Approximate values from a learned model for known or invented materials (not first-principles results)

formula & symmetry & functional & average linear CTE at 300 K (r2SCAN) [ppm/K] \\
\hline
Ti2Ni2Zn4B & I4/mmm & ML-r2SCAN, quasi-harmonic to first order & 12 \\